Machine-learning estimates, not calculations

formula  theory  remark  work of separation [J/m²]
Fm-3m Pd(100) on Pbcn Mo2C(101)  estimated r2SCAN+rVV10  -  4.2
tetragonal NbP(103) covered by C40 NbGe2(10-10)  estimated r2SCAN+rVV10  -  2.56
cubic NbC(100) covered by hcp Lu(0001)  estimated r2SCAN+rVV10  -  3.07
P63/mmc Sr(0001) on P213 CoSi(110)  estimated r2SCAN+rVV10  -  2.09
orthorhombic Sr2Sn(100) covered by hexagonal Ta3AlC2(0001)  estimated r2SCAN+rVV10  this method failed a lab check: work of separation  1.73
proustite Ag3AsS3(11-20) covered by bcc W(110)  estimated r2SCAN+rVV10  this method failed a lab check: work of separation  2.47
fergusonite GdNbO4(010) covered by rhombohedral RbTmS2(0001)  estimated r2SCAN+rVV10  -  0.3
orthorhombic CaTi2O4(010) covered by cubic Ti2C(111)  estimated r2SCAN+rVV10  -  4.31
tetragonal Cu2CdSiTe4(110) covered by orthorhombic Co2Si(100)  estimated r2SCAN+rVV10  this method failed a lab check: work of separation  1.97
orthorhombic Cu2GeTe3(010) covered by tetragonal TaO2(100)  estimated r2SCAN+rVV10  -  0.28
cubic BaNbO3(110) covered by tetragonal Pt3Ge(112)  estimated r2SCAN+rVV10  -  2.14
Al(001) on ZrO2(001) (baddeleyite structure)  estimated r2SCAN+rVV10  this method failed a lab check: a work of adhesion's change between two substrates  1.31